amorphous Al₂O₃–HfO₂–BaO (37 mol% Al₂O₃, 57.5 mol% HfO₂, 5.5 mol% BaO) / ML-r²SCAN (remark: a learned potential made the glass) / εs: 13.1
amorphous Sb12In9Ge5Se74 / ML-r²SCAN+rVV10 (remark: a learned potential made the glass) / mass per unit volume: 4.85 g/cm^3
tetragonal Zn₂BeWN₄ (zinc beryllium tungsten nitride) (space group I4̄), Be–W antisite pair, charge: 0 / ML-r²SCAN / energy cost of swapping two nearby atoms: 3.09 eV
chalcopyrite CaGeN₂(100)/sulvanite-type Cu₃VSe₄(100) heterojunction / ML-r²SCAN+rVV10 with HSE06 band edges / valence band lineup (CaGeN₂ measured from Cu₃VSe₄): -0.32 eV
film of body-centered cubic Nb(110) on cubic Na₂S(111) / ML-r²SCAN+rVV10 with HSE06 band edges (remark: this method failed a lab check) / n-type Schottky barrier: 0.35 eV
tetragonal GeO₂(100)/cubic K₂PtCl₆(110) interface / ML-r²SCAN+rVV10 (remark: this method failed a lab check) / work of separation: 0.24 J/m2
Hf4TiTe6PdS6 (space group Pnnm) / ML-rev-vdW-DF2 / heat of formation: -1.05 eV per atom
amorphous Al₂O₃–GeO₂ (46 mol% Al₂O₃, 54 mol% GeO₂) / ML-r²SCAN+rVV10 (remark: a learned potential made the glass) / tensile modulus: 124 GPa
crystalline W₃AlN₄/amorphous Al₂O₃ stack / ML-r²SCAN (remark: a learned potential made the glass; this method failed a lab check) / eWF: 4.26 eV
Si (space group Im-3m), dilute Mn solute / ML-r²SCAN / solution enthalpy referenced to the pure solute element: 0.26 eV
tetragonal V₁₁MnN₆H₂ (space group P4₂/n) / ML-r²SCAN / B0: 231 GPa
InAlN (12.5% In)/InAlN (18.75% In) grown on GaN(0001) / ML-HSE06 + spin-orbit coupling (remark: this method failed a lab check) / valence band lineup (In₀.₁₂₅Al₀.₈₇₅N measured from In₀.₁₈₇₅Al₀.₈₁₂₅N): -0.16 eV
Tl3Ge2Cl7 (space group I4/mmm), (103) surface / ML-r²SCAN / ionization potential: 5.32 eV
amorphous Si₀.₈₇Hf₀.₁₃O₁.₅₃N₀.₃₁ / ML-r²SCAN+rVV10 (remark: a learned potential made the glass) / mass per unit volume: 3.20 g/cm^3
NiGeO2 (space group R-3m), O migration by the interstitial mechanism, path: the easiest / ML-r²SCAN+U on a learned potential's paths / diffusion energy barrier: 0.75 eV
Mg2PtGe (space group P63/mmc) / ML-r²SCAN (remark: without LO-TO splitting) / highest Γ-point phonon frequency: 282 cm-1
Nb9Pd4Au (space group P4/mmm) / ML-r²SCAN / modulus of rigidity: 56 GPa
interface between amorphous Ge₂Dy₂O₇ and GaN / ML-r²SCAN with hybrid band edges (remark: a learned potential made the glass; this method failed a lab check; 4f levels left out) / conduction-edge offset (Ge₂Dy₂O₇ relative to GaN): 1.36 eV
tetragonal Pt₄ReScCsGe₂(112) surface (space group P4/mmm) / ML-r²SCAN / electron work function: 3.65 eV
hexagonal hafnium metal (Hf) (space group P6₃/mmc), Mn as a dilute alloying solute / ML-r²SCAN / solution enthalpy referenced to the pure solute element: 0.42 eV
Li2Cd3SiSe6 (space group P1), (112) surface / ML-r²SCAN / surface energy per unit area: 0.37 J/m2
In₀.₀₆₂₅Al₀.₉₃₇₅As₀.₆₈₇₅Sb₀.₃₁₂₅/Hg₀.₄₃₇₅Zn₀.₂₅Cd₀.₁₂₅Mg₀.₁₈₇₅Se grown on CdS₀.₆₂₅Se₀.₃₇₅(110) / ML-HSE06 + spin-orbit coupling (remark: this method failed a lab check) / conduction band lineup (Hg₀.₄₃₇₅Zn₀.₂₅Cd₀.₁₂₅Mg₀.₁₈₇₅Se measured from In₀.₀₆₂₅Al₀.₉₃₇₅As₀.₆₈₇₅Sb₀.₃₁₂₅): -1.14 eV
orthorhombic dysprosium orthogallate (DyGaO₃) (space group Pnma) / ML-r²SCAN+U (remark: without LO-TO splitting) / highest Γ-point phonon frequency: 681 cm-1
cubic In₄Sb₃N (space group P4̄3m) / ML-r²SCAN+rVV10 / heat of formation: -0.03 eV per atom